Estimates, from a fitted model

# ML-estimated refractive index n; ML-estimated E_g [eV]
R32 RbZn2ErF2O3 is 1.7, 5.0
NaAl(SO4)2 is 1.6, 8.1
SrCu(CO3)2 is 1.7, 3.1
AlFeS3 is 2.7, 1.4
Ba5P3HO13 is 1.7, 6.5
CaSnSe3 is 2.9, 1.4
Cs5Li2Se2Cl15 is 1.8, 3.1
Gd2TeF4 is 2.1, 3.1
C2/c Sr3Mg2Ge2N6 is 2.3, 2.8
Rb6Br4S0.05O0.95 is 1.6, 3.2
Pbcn CrC8SO8 is 1.7, 3.3
K0.92Na0.08ErMo2O8 is 1.9, 3.7
Hf0.5Fe0.5S1.9 is 3.2, 1.0
Mo0.9Nb0.1O3 is 2.3, 2.4
CaZn(SnO3)2 is 2.0, 3.8
GaFeHgO4 is 2.2, 2.2
GdErO3 is 2.0, 5.8
BeGeO3 is 1.8, 5.9
CdPF7 is 1.4, 7.7
NiH4S2O5 is 1.7, 4.1
SrGe(SeO3)3 is 1.8, 4.8
Y3In5O12 is 2.0, 3.7
Yb2Hf2O5S2 is 2.3, 2.7
FeH4(ClSe)2 is 2.0, 2.9
Ag0.96Co1.6Ge0.4O4 is 2.7, 1.1
FeH4(FO)2 is 1.5, 3.9
indium arsenate is 1.8, 4.0
P21/c SrCoF5 is 1.5, 3.1
BaZn2Ge2O7 is 1.7, 4.4
CoH4Br3N is 1.9, 3.2
TlLuTe2 is 3.3, 1.0
Rb2CuP2WO10 is 1.7, 2.8